MoN(112̄0)/NdSe(100) stack
functional: ML-r2SCAN+rVV10
remark: this method failed a lab check
work of separation: 2.2 J/m²

body-centered cubic W(100)/Ca₂GeO₄(100) stack
functional: ML-r2SCAN+rVV10
remark: this method failed a lab check
work of separation: 1.5 J/m²